Estimated by a model fitted to DFT

Compound	Theory	Remark	Work of separation W_sep [J/m2]
NdSF (001)/Sb₂AsS₂ (20-1) junction	surrogate r²SCAN+rVV10	-	0.41
Ag (001)/ZnTiO₃ (10−14) interface	surrogate r²SCAN+rVV10	this method failed a lab check: a work of adhesion's change between two substrates	0.82